Properties predicted by machine learning for materials that may not exist (not first-principles results):

When Mg10Ti2Pd5Pt3 in P4/mmm is calculated with ML-r2SCAN, the K<sub>0</sub> is 101 GPa.